Compound & Symmetry & Case & Functional & Remark & Result \\
\hline
Rb$_2$Sr(TeO$_3$)$_2$ & R-3m & (01-18)-oriented surface & ML-r2SCAN+rVV10 & - & surface energy γ 0.4 J/m2 \\
CuWF6 & P-1 & (01-1) surface, from the bulk band edges & ML-r²SCAN & - & VBM depth below vacuum 6.3 eV \\
Au(110)–PdS$_2$ monolayer interface & - & - & ML-r2SCAN+rVV10 with HSE06 band edges & this method failed a lab check & Φ$_{Bn}$ 0.5 eV \\
BaS & Fm-3m & S diffusing interstitially, path: the easiest & ML-r2SCAN on a learned potential's paths & - & migration energy ΔE$_m$ 0.4 eV \\
La$_4$GeTe$_7$ & P-3m1 & (0001)-oriented surface & ML-r2SCAN+D4 & - & surface energy γ 0.1 J/m2 \\
6H-SiC(0001)/V$_2$AlC interface & - & - & ML-r2SCAN with HSE06 band edges & this method failed a lab check & Φ$_{Bn}$ 0.3 eV \\
Pt$_3$Sn(111)/O-terminated delafossite-type PdCoO$_2$(0001) & - & - & ML-r2SCAN+rVV10 & this method failed a lab check & work of separation W$_{sep}$ 2.6 J/m2 \\
Hf2CoSi2 & C2/m & neutral Si vacancy, Si-rich & ML-r²SCAN & - & energy of formation 3.6 eV \\
ordered LaMo$_{0.5}$W$_{0.5}$BrO$_4$ & P-1 & - & ML-r²SCAN & - & average LTC at room temperature excluding isotope scattering, from r2SCAN Boltzmann transport calculations 1.2 W m⁻¹ K⁻¹ \\
NdTbN2 & P2/m & (101) surface & ML-r²SCAN & - & surface energy γ 1.1 J/m2 \\
P$_2$Cl$_7$F$_3$ & C2 & - & ML-r2SCAN+D4 & - & formation energy -1.4 eV atom⁻¹ \\
H$_{14}$C$_9$N$_4$O$_6$ & P4/m & O diffusing interstitially, ion charge: -2, path: the easiest & ML-HSE06 on a learned potential's paths & - & migration energy ΔE$_m$ 0.7 eV \\